LaCu4Ti2SbO12 (P-1, #2) was studied in ML-r2SCAN+U, where its estimated least direct gap equals 1.85 eV.